Estimates for ideal, clean interfaces

Within ML-r2SCAN+rVV10, Cmcm ZrSi2(021) on R-3m Sb2Te2Se(0001) (remark: this method failed a lab check: work of separation) is found to have an ideal work of separation of 0.48 J m-2.
Within ML-r2SCAN+rVV10, Ir(001) on MgB-ended MgB2(10−14) (aluminium diboride structure) (remark: this method has passed no lab check, and failed one on pairs that react) is found to have an ideal work of separation of 4.24 J m-2.
Within ML-r2SCAN+rVV10, Ru(0001) [P6_3/mmc]/V2MoO8(010) [Cmm2] (remark: this method failed a lab check: work of separation) is found to have an ideal work of separation of 2.34 J m-2.
Within ML-r2SCAN+rVV10, Al(111) [Fm-3m]/BaMg2Bi2(0001) [P-3m1] (remark: this method failed a lab check: work of separation) is found to have an ideal work of separation of 0.85 J m-2.